# ML estimates for materials that may not exist

1. nickel containing dissolved manganese at 800 kelvin: ML-r2SCAN grain boundary segregation free energy -0.21 eV
2. monocalcium aluminate (Pnma, No. 62): ML-r2SCAN, quasi-harmonic to first order α$_{V}$/3 at room temperature (r2SCAN) 7.9 10⁻⁶/K